Estimates, from a fitted model

Table. ML-estimated heat of formation [eV/atom].
TbGd₂GeI₂Br₃ -1.72
Na₂WS₄ -0.93
Ca₃Dy₂O₆ (Pa3̄, No. 205) -3.54
Tm₄Al₂Ni₄O₁₃ -2.90
TlBrCl -0.80
CaAuSiO₄F -2.44
SeC6 0.31
Li2Er2CdS5 -1.81
terbium trihydride (TbH₃) -0.63
Mg₂F -1.70
BiRuBr6 -0.61
Te₂FeO₅ -1.26
Nb₅Ir₃ -0.39
Na₂Se₅ -0.54
CuHg₃ 0.01
CoBH -0.12